Estimates for ideal, clean interfaces

Nb2C(201) on top of CuSe2(010) by surrogate r²SCAN+rVV10 => interfacial work of separation 3.18 J/m²
Pm-3m ThRh3(110) on Pnma LaInO3(001) by surrogate r²SCAN+rVV10 (remark: this method failed a lab check: work of separation) => interfacial work of separation 2.59 J/m²
Nb5Te4(110) on top of MgTe(10-10) by surrogate r²SCAN+rVV10 (remark: this method failed a lab check: work of separation) => interfacial work of separation 0.59 J/m²
HoS(100) on top of YIr2(111) by surrogate r²SCAN+rVV10 => interfacial work of separation 2.21 J/m²
Pt3Ge(112) on top of TiRu(100) by surrogate r²SCAN+rVV10 => interfacial work of separation 5.36 J/m²
tetragonal ZrO2(101) on top of Sc2O2S(0001) by surrogate r²SCAN+rVV10 => interfacial work of separation 2.3 J/m²
P43212 Cu2S(100) on F-43m LiZnN(110) by surrogate r²SCAN+rVV10 => interfacial work of separation 0.78 J/m²
cubic ZrO2(111) on top of TlBiS2(0001) by surrogate r²SCAN+rVV10 => interfacial work of separation 0.27 J/m²